Crystal & Symmetry & Functional & Remark & Highest optical phonon frequency at Γ [1/cm] \\
\hline
RuGeNbO6 & P42nm & ML-r2SCAN+U & without LO-TO splitting & 816 \\
AgYSrS3 & Cmcm, orthorhombic & ML-r2SCAN meta-GGA & without LO-TO splitting & 287 \\
La(CN2)F & P21/m & ML-r2SCANh & without LO-TO splitting & 2104 \\
SnHfTe4 & Cmc2_1, orthorhombic & ML-HSE06+D3 & without LO-TO splitting & 206 \\
AcCu3(OH)6Cl3 & P-3m1 & ML-r2SCAN meta-GGA & without LO-TO splitting & 3639 \\
TbPS4 & I4_1/acd, tetragonal & ML-r2SCAN meta-GGA & without LO-TO splitting & 603 \\
Zn2Be12MgO15 & R-3, rhombohedral & ML-r2SCAN meta-GGA & without LO-TO splitting & 965 \\
Ag2BaGeSe2S2 & C2, monoclinic & ML-r2SCAN+rVV10 & without LO-TO splitting & 378 \\
Ba3BS4Br & Pnma, orthorhombic & ML-r2SCAN+rVV10 & without LO-TO splitting & 848 \\
AlCa4SbH8 & I-42m, tetragonal & ML-r2SCAN meta-GGA & without LO-TO splitting & 1465 \\
PtKCl3 & P6_3/mmc, hexagonal & ML-r2SCAN+U+rVV10 & without LO-TO splitting & 331 \\
GeFe5O8 & F-43m, cubic & ML-PBEsol+U & without LO-TO splitting & 669 \\
SnMgTeO6 & P321, trigonal & ML-r2SCAN meta-GGA & without LO-TO splitting & 765 \\
LuLaO3 & Pnma, orthorhombic & ML-r2SCAN meta-GGA & without LO-TO splitting & 637 \\
NiFe7N2 & P4/mmm, tetragonal & ML-r2SCAN meta-GGA & without LO-TO splitting & 659 \\
WK2Br6 & I4/m, tetragonal & ML-r2SCAN+U+rVV10 & without LO-TO splitting & 226 \\
Y17FeMo6O36 & P1 & ML-r2SCAN+U & without LO-TO splitting & 647 \\
CuAsS2 & Pnma, orthorhombic & ML-r2SCAN+rVV10 & without LO-TO splitting & 381 \\
HfZrO4 & Imm2 & ML-PBE0 & without LO-TO splitting & 731 \\
ZrBe4N4 & C2/c, monoclinic & ML-r2SCANh & without LO-TO splitting & 940 \\
Tl3Ge2Cl7 & I4/mmm, tetragonal & ML-r2SCAN+rVV10 & without LO-TO splitting & 219 \\
NbHoO4 & Pnc2, orthorhombic & ML-r2SCAN meta-GGA & without LO-TO splitting & 818 \\
Ag2Zn3Te4O12 & C2/c, monoclinic & ML-r2SCAN meta-GGA & without LO-TO splitting & 764 \\
ZnSeSiO6 & P-31c, trigonal & ML-r2SCAN meta-GGA & without LO-TO splitting & 826 \\
ZrCaSeS2 & Pnma, orthorhombic & ML-r2SCANh & without LO-TO splitting & 367 \\
TiInS2 & Cc, monoclinic & ML-r2SCAN+rVV10 & without LO-TO splitting & 384 \\
AlInTe3 & Pnma & ML-r2SCAN meta-GGA & without LO-TO splitting & 344 \\
CrB2F8 & C2/m, monoclinic & ML-PBEsol+U & without LO-TO splitting & 1216 \\
CuMg2Sb2 & P3m1, trigonal & ML-r2SCAN meta-GGA & without LO-TO splitting & 244 \\
Cu7In9ZnO6 & Pmm2, orthorhombic & ML-r2SCAN meta-GGA & without LO-TO splitting & 520 \\
TaVHgC & P-3m1 & ML-r2SCAN meta-GGA & without LO-TO splitting & 655 \\
Au2VTaS6 & C2/m, monoclinic & ML-r2SCAN meta-GGA & without LO-TO splitting & 423 \\